Estimates from a network trained on simulations for possibly hypothetical materials (not first-principles results):

ML-r²SCAN+rVV10 run on monolayer SnS on NiSi2(110) finished: unrelaxed interfacial cleavage energy = 0.6 J/m²
ML-r²SCAN+rVV10 run on AuAl2(111)/ML ZrS2 contact finished: unrelaxed interfacial cleavage energy = 1.0 J/m²
ML-r²SCAN+rVV10 run on VN(100)/ML MoS2 contact finished: unrelaxed interfacial cleavage energy = 0.7 J/m²
ML-r²SCAN+rVV10 run on Nb(100)/ML PdS2 contact finished: unrelaxed interfacial cleavage energy = 7.0 J/m²